Surrogate-model predictions

| crystal | method | remark | work of separation [J/m²] |
|---|---|---|---|
| Si2N2O (110) [Cmc21]/Na2PtO2 (011) [Immm] | estimated r2SCAN+rVV10 | - | 1.7 |
| Ibam V6Si5(010) on P4/nmm InBi(102) | estimated r2SCAN+rVV10 | - | 1.6 |
| Pm-3m LaPd3(111) on P-3m1 TiSe2(0001) | estimated r2SCAN+rVV10 | - | 1.6 |
| Pm-3m BaNbO3(100) on I4/mcm Hf2Si(001) | estimated r2SCAN+rVV10 | - | 3.2 |
| LiI (110) [Fm-3m]/BaHBr (001) [P4/nmm] | estimated r2SCAN+rVV10 | - | 0.2 |
| Fe3Al (110) [Fm-3m]/TiGa3 (101) [I4/mmm] | estimated r2SCAN+rVV10 | - | 3.3 |
| Fm-3m VN(100) on P-6m2 WC(11-20) | estimated r2SCAN+rVV10 | - | 3.5 |
| Au (111) [Fm-3m]/Na3P (10-10) [P63/mmc] | estimated r2SCAN+rVV10 | this method failed a lab check: work of separation | 0.9 |